# Estimates from a network trained on simulations

[ML-r2SCAN with HSE06's shift] melt-quenched amorphous In₀.₄₃Si₀.₃₄Sn₀.₁₃Ge₀.₁O₁.₇₈ (remark: a learned potential made the glass; this method failed a lab check): estimated band gap energy by the Tauc method = 3.26 eV
[ML-r2SCAN with HSE06's shift] amorphous Si89B11 oxynitride with 7% N (remark: a learned potential made the glass; this method failed a lab check): estimated band gap energy by the Tauc method = 6.93 eV
[ML-r2SCAN with HSE06's shift] melt-quenched amorphous Si₀.₅₂Zr₀.₄₈O₂ (remark: a learned potential made the glass; this method failed a lab check): estimated band gap energy by the Tauc method = 5.60 eV
[ML-r2SCAN with HSE06's shift] amorphous Si97Zr3 oxynitride with 23% N (remark: a learned potential made the glass; this method failed a lab check): estimated band gap energy by the Tauc method = 4.85 eV
[ML-r2SCAN with HSE06's shift] melt-quenched amorphous In₀.₁₈Ge₀.₂₁Se₀.₆₁ (remark: a learned potential made the glass; this method failed a lab check): estimated band gap energy by the Tauc method = 1.41 eV
[ML-r2SCAN with HSE06's shift] melt-quenched amorphous Hf₀.₇₄Y₀.₂₂B₀.₀₄O₁.₈₇ (remark: a learned potential made the glass; this method failed a lab check): estimated band gap energy by the Tauc method = 5.52 eV
[ML-r2SCAN with HSE06's shift] melt-quenched amorphous Y₀.₄₄Hf₀.₂Te₀.₃₆ (remark: a learned potential made the glass; this method failed a lab check): estimated band gap energy by the Tauc method = 2.33 eV
[ML-r2SCAN with HSE06's shift] melt-quenched amorphous Ti₀.₅₃Nb₀.₂La₀.₁₈Al₀.₀₉O₁.₉₆ (remark: a learned potential made the glass; this method failed a lab check): estimated band gap energy by the Tauc method = 4.22 eV
[ML-r2SCAN with HSE06's shift] melt-quenched amorphous Ga₀.₆₄Si₀.₂₃Se₀.₁₃ (remark: a learned potential made the glass; this method failed a lab check): estimated band gap energy by the Tauc method = 0.95 eV
[ML-r2SCAN with HSE06's shift] amorphous Sb62Al38 oxynitride with 59% N (remark: a learned potential made the glass; this method failed a lab check): estimated band gap energy by the Tauc method = 2.57 eV
[ML-r2SCAN with HSE06's shift] amorphous Ge31Si5S37Se27 (remark: a learned potential made the glass; this method failed a lab check): estimated band gap energy by the Tauc method = 1.77 eV
[ML-r2SCAN with HSE06's shift] amorphous Zr91Hf9 oxynitride with 38% N (remark: a learned potential made the glass; this method failed a lab check): estimated band gap energy by the Tauc method = 3.19 eV
[ML-r2SCAN with HSE06's shift] melt-quenched amorphous silicon zirconium calcium oxynitride (Zr/(Si+Zr+Ca) = 0.15, Ca/(Si+Zr+Ca) = 0.02, N/(N+O) = 0.4) (remark: a learned potential made the glass; this method failed a lab check): estimated band gap energy by the Tauc method = 3.94 eV
[ML-r2SCAN with HSE06's shift] melt-quenched amorphous Ag₀.₄₃In₀.₃₇Se₀.₂ (remark: a learned potential made the glass; this method failed a lab check): estimated band gap energy by the Tauc method = 1.01 eV
[ML-r2SCAN with HSE06's shift] melt-quenched amorphous Ga₀.₀₅As₀.₁₅Se₀.₈ (remark: a learned potential made the glass; this method failed a lab check): estimated band gap energy by the Tauc method = 1.44 eV
[ML-r2SCAN with HSE06's shift] amorphous Hf51Sr31Y18 oxynitride with 7% N (remark: a learned potential made the glass; this method failed a lab check): estimated band gap energy by the Tauc method = 4.42 eV
[ML-r2SCAN with HSE06's shift] melt-quenched amorphous Si₀.₁₉As₀.₂₆Se₀.₅₅ (remark: a learned potential made the glass; this method failed a lab check): estimated band gap energy by the Tauc method = 1.92 eV
[ML-r2SCAN with HSE06's shift] melt-quenched amorphous Ti₀.₃₈Ta₀.₃₄Ba₀.₂₈O₁.₈₉ (remark: a learned potential made the glass; this method failed a lab check): estimated band gap energy by the Tauc method = 4.48 eV
[ML-r2SCAN with HSE06's shift] melt-quenched amorphous Ag₀.₀₆Sb₀.₃₂Te₀.₄₂S₀.₂ (remark: a learned potential made the glass; this method failed a lab check): estimated band gap energy by the Tauc method = 0.76 eV
[ML-r2SCAN with HSE06's shift] melt-quenched amorphous aluminum silicon oxynitride (Si/(Al+Si) = 0.49, N/(N+O) = 0.56) (remark: a learned potential made the glass; this method failed a lab check): estimated band gap energy by the Tauc method = 4.85 eV
[ML-r2SCAN with HSE06's shift] melt-quenched amorphous Ga₀.₁₂Ge₀.₂₆Te₀.₁₂S₀.₅ (remark: a learned potential made the glass; this method failed a lab check): estimated band gap energy by the Tauc method = 1.38 eV
[ML-r2SCAN with HSE06's shift] amorphous Sb23Se77 (remark: a learned potential made the glass; this method failed a lab check): estimated band gap energy by the Tauc method = 1.21 eV
[ML-r2SCAN with HSE06's shift] melt-quenched amorphous Ba₀.₃₁Al₀.₃Si₀.₂₅Ca₀.₁₄O₁.₄ (remark: a learned potential made the glass; this method failed a lab check): estimated band gap energy by the Tauc method = 5.63 eV
[ML-r2SCAN with HSE06's shift] amorphous Ge38P25Te23S14 (remark: a learned potential made the glass; this method failed a lab check): estimated band gap energy by the Tauc method = 0.47 eV